Estimates for ideal, clean interfaces

At the ML-predicted r2SCAN+rVV10 level, a ZrTe(10-10) [P-6m2]/AgIn5Se8(001) [P-42m] stack (remark: this method failed a lab check: work of separation) shows a work of separation of 0.3 J/m².

According to ML-predicted r2SCAN+rVV10, P4/mmm FePt(100) on C2/m Ga2O3(100) (remark: this method failed a lab check: work of separation) has a work of separation of 1.08 J/m².

At the ML-predicted r2SCAN+rVV10 level, a VB2(10-12) [P6/mmm]/TiAlN2(001) [P4/mmm] [rock salt (100)] stack shows a work of separation of 4.18 J/m².

According to ML-predicted r2SCAN+rVV10, P63/mmc Ru(0001) on R3m MoS2(0001) (remark: this method failed a lab check: work of separation) has a work of separation of 1.71 J/m².

At the ML-predicted r2SCAN+rVV10 level, NbSi2(11−21) with a Pb(001) overlayer (remark: this method has passed no lab check, and failed one on pairs that react) shows a work of separation of 1.44 J/m².

At the ML-predicted r2SCAN+rVV10 level, a Pd2Si(0001) [P-62m]/PtCoO2(01-12) [R-3m] stack shows a work of separation of 2.24 J/m².

At the ML-predicted r2SCAN+rVV10 level, a Ta2B(101) [I4/mcm]/FeSe2(010) [Pnnm] stack (remark: this method failed a lab check: work of separation) shows a work of separation of 3 J/m².

At the ML-predicted r2SCAN+rVV10 level, Pnma NiGe(001) on Fm-3m Rb2TeCl6(100) (remark: this method failed a lab check: work of separation) shows a work of separation of 0.28 J/m².

At the ML-predicted r2SCAN+rVV10 level, an IrO2(100) [P42/mnm]/K3AuO(110) [Pm-3m] stack (remark: this method failed a lab check: work of separation) shows a work of separation of 1.3 J/m².

According to ML-predicted r2SCAN+rVV10, a HfO2(111) [Fm-3m]/LaOS(110) [Cmce] stack has a work of separation of 0.77 J/m².

At the ML-predicted r2SCAN+rVV10 level, an Ir(100) [Fm-3m]/MgBr2(0001) [P-3m1] stack (remark: this method failed a lab check: work of separation) shows a work of separation of 0.35 J/m².

At the ML-predicted r2SCAN+rVV10 level, a LaS(100) [Fm-3m]/YGe3(010) [Cmcm] stack shows a work of separation of 1.63 J/m².